Estimated by a model fitted to DFT

surrogate r²SCAN+rVV10 run on TmTl(111) with a SrPd5(0001) overlayer finished: W_sep = 3.96 J/m2